{"formula": "amorphous As26Ge17Te57", "xc": "ML-r2SCAN with HSE06's shift", "remark": "a learned potential made the glass; this method failed a lab check", "predicted Tauc gap [eV]": 0.67}
{"formula": "As16Sb37Se44S3 glass", "xc": "ML-r2SCAN with HSE06's shift", "remark": "a learned potential made the glass; this method failed a lab check", "predicted Tauc gap [eV]": 1.09}
{"formula": "37.9Ta2O5·42.8ZnO·19.3HfO2 glass", "xc": "ML-r2SCAN with HSE06's shift", "remark": "a learned potential made the glass; this method failed a lab check", "predicted Tauc gap [eV]": 4.76}
{"formula": "63.1TeO2·19Nb2O5·17.9PbO glass", "xc": "ML-r2SCAN with HSE06's shift", "remark": "a learned potential made the glass; this method failed a lab check", "predicted Tauc gap [eV]": 3.66}
{"formula": "53TiO2·47ZrO2 glass", "xc": "ML-r2SCAN with HSE06's shift", "remark": "a learned potential made the glass; this method failed a lab check", "predicted Tauc gap [eV]": 4.19}
{"formula": "27.8Al2O3·49.6SiO2·22.6B2O3 glass", "xc": "ML-r2SCAN with HSE06's shift", "remark": "a learned potential made the glass; this method failed a lab check", "predicted Tauc gap [eV]": 6.83}
{"formula": "amorphous In26Sb6S68", "xc": "ML-r2SCAN with HSE06's shift", "remark": "a learned potential made the glass; this method failed a lab check", "predicted Tauc gap [eV]": 1.81}
{"formula": "B21Se79 glass", "xc": "ML-r2SCAN with HSE06's shift", "remark": "a learned potential made the glass; this method failed a lab check", "predicted Tauc gap [eV]": 1.76}